Approximate values: calculated results with some random noise added.

Approximate r2SCAN with hybrid band edges | Al$_{0.8}$Zn$_{0.2}$O$_{1.4}$ deposited on GaN (remark: a learned potential made the glass; this method failed a lab check: barrier for electrons) | electron barrier | 1.78 eV
Using approximate r2SCAN with hybrid band edges, we find that the electron barrier for Si$_{0.6}$Er$_{0.4}$O$_{1.8}$ deposited on MoS$_2$ monolayer (remark: a learned potential made the glass; this method failed its lab check; 4f levels left out) is about 2.65 eV.
For V3Pd on ZnO(000-1) (remark: this method failed its lab check), the approximate r2SCAN with HSE06 band edges electron barrier is 0.24 eV.
With the approximate r2SCAN with HSE06 band edges functional, the electron barrier for N-terminated diamond(110) covered by V (remark: this method failed its lab check) works out to about 3.1 eV.
The approximate r2SCAN with HSE06 band edges value of the electron barrier for Au2Pb on GaN(0001) (remark: this method failed its lab check) is 0.55 eV.
In this work, the electron barrier for a face-centered cubic Rh(110) contact to monoclinic ZnAs$_2$(100) (remark: this method failed a lab check: a barrier's change between two metals on one substrate) at the approximate r2SCAN+rVV10 with HSE06 band edges level is about 0.17 eV.
Based on approximate r2SCAN with HSE06 band edges, the electron barrier for La2Ni3 on SiGe(001) (remark: this method failed its lab check) is estimated at 0.5 eV.
For 4H-SiC(0001) covered by Nb$_2$Se$_3$ (remark: this method failed its lab check), approximate r2SCAN with HSE06 band edges gives the electron barrier as 0.53 eV.
In the case of Sn on InAlAs2(001) (remark: this method failed a lab check: a barrier's change between two contacts on one III–V crystal; this method failed a lab check: a barrier's change between two nitrides or other such compounds on Si or Ge), the electron barrier from approximate r2SCAN with HSE06 band edges is about 0.26 eV.
Here the electron barrier for MoSSe monolayer (S side down) in contact with TiSe$_2$ (remark: this method failed a lab check: a barrier's change between two contacts, against spectra) is given by approximate r2SCAN+rVV10 with HSE06 band edges as about 1.5 eV.
The approximate r2SCAN+rVV10 with HSE06 band edges value of the electron barrier for Fm-3m YSb(100) on P4/nmm SrTiN2(001) (remark: this method failed a lab check: a barrier's change between two metals on one substrate) is about 1.63 eV.
Approximate r2SCAN with HSE06 band edges predicts the electron barrier for Cd$_2$SeTe(110) covered by V (remark: this method failed a lab check: a barrier's change between two contacts on one III–V crystal; this method failed a lab check: a barrier's change between two nitrides or other such compounds on Si or Ge) to be about -0.7 eV.
For the electron barrier of PtTe$_2$ monolayer in contact with CoSi$_2$(111) (remark: this method failed a lab check: a barrier's change between two contacts, against spectra), approximate r2SCAN+rVV10 with HSE06 band edges yields about 0.3 eV.
Using approximate r2SCAN with HSE06 band edges, we find that the electron barrier for InAlAs$_2$(001) covered by Hf$_5$Si$_3$ (remark: this method failed its lab check) is about 0.41 eV.
In this work, the electron barrier for antimonene monolayer in contact with Hf(0001) (remark: this method failed a lab check: a barrier's change between two contacts, against spectra) at the approximate r2SCAN+rVV10 with HSE06 band edges level is about 0.06 eV.
